Surrogate-model predictions

P63/mmc Cr2AlC(0001) on I4/mmm MoSi2(101) by ML-predicted r2SCAN+rVV10 -> work of separation 4.61 J/m^2
SrMg$_2$As$_2$(0001) on a SiGe(110) substrate by ML-predicted r2SCAN+rVV10 -> work of separation 0.97 J/m^2
P63/mcm Hf5Ge3(10-11) on P63/mcm Hf5Al3N(10-11) by ML-predicted r2SCAN+rVV10 -> work of separation 3.81 J/m^2
BaF$_2$(111) covered by Pd(111) by ML-predicted r2SCAN+rVV10 (remark: this method failed a lab check: a work of adhesion's change between two substrates) -> work of separation 0.65 J/m^2